- Cu4HfO4 (Immm): ML-r²SCAN hole effective mass m_h* 2.64 m_e
- KRb2YGaClF8 (Fm-3m): ML-r²SCAN hole effective mass m_h* 8.4 m_e
- Br5Cs2HfI (I4mm): ML-r²SCAN+rVV10 hole effective mass m_h* 1.32 m_e
- BeCd5In2MnTe10 (Fmmm): ML-r²SCAN+rVV10 hole effective mass m_h* 0.65 m_e
- AgCeCrSe4 (Imma): ML-r²SCAN hole effective mass m_h* 1.22 m_e
- CuSe4Tl2V (Cc): ML-r²SCAN hole effective mass m_h* 1.47 m_e
- AlBaCuSc2Se6 (P-4m2): ML-HSE06 with spin-orbit coupling where it matters, averaged at 300 K, over all directions ⟨m_h*⟩ (HSE06) 0.79 m_e
- Co3Mn3Na2O16 (Cm): ML-r²SCAN+U hole effective mass m_h* 7.2 m_e
- jervisite (NaO6ScSi2): ML-r²SCAN hole effective mass m_h* 4.1 m_e
- Al2Sb6Sr5 (Pbam): ML-r²SCAN+rVV10 hole effective mass m_h* 0.45 m_e
- Li4AlRh3O8 (R-3m): ML-r²SCAN hole effective mass m_h* 4.1 m_e
- sodium fluoride (Fm-3m): ML-HSE06 with spin-orbit coupling where it matters, averaged at 300 K ⟨m_h*⟩ (HSE06) 4.6 m_e